Estimated by a model fitted to DFT

compound; functional; remark; work of separation W_sep [J m⁻²]
Pm-3m YbHg(100) on P-62m CaAgAs(10-10); ML-estimated r2SCAN+rVV10; this method failed a lab check: work of separation; 2.23
Ca(001)/Ga2O3(11−20) (corundum type) interface; ML-estimated r2SCAN+rVV10; this method failed a lab check: a work of adhesion's change between two substrates; 2.45
PdSb2(111)/Ga(100) junction; ML-estimated r2SCAN+rVV10; -; 2.12
TiAl(101)/TlBr(100) junction; ML-estimated r2SCAN+rVV10; this method failed a lab check: work of separation; 0.68